Estimates, from a fitted model

Each compound, then its ML-estimated energy of formation [eV/atom]
K3TaI8O24, -0.8
Ag3S2, -0.11
MoIr7, -0.16
AsTe22, 0.02
Cs3GaAs2P4, -0.55
LiH6BrO5, -0.9
PrZnAsP8S21, -0.50
YIr2Pb, -0.50
Rb3WO3N, -1.8
scandium monoxide, -3.2
BaP2O4, -2.6
CuP3, -0.16
GaIO, -1.5
Sb4Ru2S11, -0.36
Co2SiAl, -0.55
FeO3Se (Pnma), -1.2
Rb2EuZn8SbP6, -0.57
RhP, -0.71
Tb0.0097In0.9633Te, -0.39
orthorhombic Cs3O7 (Pbca), -0.9
NaMg3Cl7, -2.2
Sc3Mo7, -0.06
Li13B4, -0.10
Nb2O2(S2O5)(SO3)2, -1.8